ML-r²SCAN gives tetragonal ScAgO (space group P4/nmm) an absorption cross section per unit volume of a small sphere in water from 400 to 700 nm of 31 μm²/μm³.
ML-r²SCAN gives monoclinic BaY4Al10Ga3Fe2 (space group Pm) an absorption cross section per unit volume of a small sphere in water from 400 to 700 nm of 12 μm²/μm³.
ML-r2SCAN+rVV10 gives orthorhombic Sr7Li7Zr3Al14Zn (space group Pnma) an absorption cross section per unit volume of a small sphere in water from 400 to 700 nm of 17 μm²/μm³.
ML-r²SCAN gives orthorhombic Ca2Ga3 (space group Fdd2) an absorption cross section per unit volume of a small sphere in water from 400 to 700 nm of 18 μm²/μm³.